Rough figures, taken from calculations and perturbed at random.

The approximate DFT (r2SCAN) number for the E(solute at interface) − E(solute in bulk Si$_{0.5}$Ge$_{0.5}$) of As in place of Ge or Si at the interface of Si0.5Ge0.5 on Ge(001) (0.78×10¹⁴ per cm²) (remark: the alloy is an ordered stand-in) is about 0.13 eV.
Density functional theory with approximate DFT (r2SCAN) puts the E(solute at interface) − E(solute in bulk GaSb) for interfacial Ga-site Cd in the InAs/GaSb(001) heterostructure (1.33×10¹⁴ per cm²) at about 0.00 eV.
The approximate hybrid DFT (HSE06) functional places the E(impurity at interface) − E(impurity in bulk Si) for arsenic occupying Ge or Si lattice sites at the interface of Si$_{0.5}$Ge$_{0.5}$ on (001)-oriented silicon (1.69×10¹⁴ per cm²) (remark: the alloy is an ordered stand-in) at about 0.03 eV.
Modelling Cu as an interstitial at the interface of Si0.75Ge0.25 on Si(001) (1.69×10¹⁴ per cm²) (remark: the alloy is an ordered stand-in) with approximate hybrid DFT (HSE06), one finds that the E(solute at interface) − E(solute in bulk Si$_{0.75}$Ge$_{0.25}$) is -0.06 eV.
With the approximate DFT (r2SCAN) functional, the E(impurity at interface) − E(impurity in bulk Ge) for Cl in an interfacial interstitial site of the Ge-on-Si(110) heterostructure (0.8×10¹⁴ per cm²) (remark: another sort of site lies lower) works out to -0.1 eV.
[approximate DFT (r2SCAN)] The E(solute at interface) − E(solute in bulk Si$_{0.25}$Ge$_{0.75}$) for O as an interstitial at the interface of Ge on Si0.25Ge0.75(001) (0.79×10¹⁴ per cm²) (remark: the alloy is an ordered stand-in) is about 0.0 eV.
Approximate hybrid DFT (HSE06) | interfacial As-site Se in the AlAs/GaAs(001) heterostructure (1.56×10¹⁴ per cm²) | E(solute at interface) − E(solute in bulk AlAs) | about 0.0 eV
Note on Tl in place of Ge or Si at the interface of Ge on Si(001) (0.84×10¹⁴ per cm²): E(impurity at interface) − E(impurity in bulk Si) with approximate DFT (r2SCAN) is -0.3 eV.
Density functional theory with approximate DFT (r2SCAN) puts the E(solute at interface) − E(solute in bulk GaAs) for Ge_Al or Ge_Ga at the AlAs/GaAs(001) interface (0.78×10¹⁴ per cm²) at about 0.1 eV.
The E(solute at interface) − E(solute in bulk AlN) obtained with approximate DFT (r2SCAN) for interfacial N-site P in the AlN/GaN(0001) heterostructure (0.71×10¹⁴ per cm²) is -1.4 eV.
Our approximate hybrid DFT (HSE06) estimate of the E(solute at interface) − E(solute in bulk In$_{0.5}$Al$_{0.5}$As) for Mn_Al or Mn_In at the In$_{0.5}$Al$_{0.5}$As/InP(001) interface (1.43×10¹⁴ per cm²) is 0.13 eV.
As for Si_Al or Si_Ga at the Al$_{0.25}$Ga$_{0.75}$N/GaN(0001) interface (2.85×10¹⁴ per cm²), the E(solute at interface) − E(solute in bulk Al$_{0.25}$Ga$_{0.75}$N) with approximate hybrid DFT (HSE06) comes out at about -0.03 eV.
With approximate hybrid DFT (HSE06), the E(solute at interface) − E(solute in bulk Si$_{0.5}$Ge$_{0.5}$) for indium occupying Ge or Si lattice sites at the interface of Si$_{0.5}$Ge$_{0.5}$ on (001)-oriented silicon (1.69×10¹⁴ per cm²) (remark: the alloy is an ordered stand-in) is 0.04 eV.
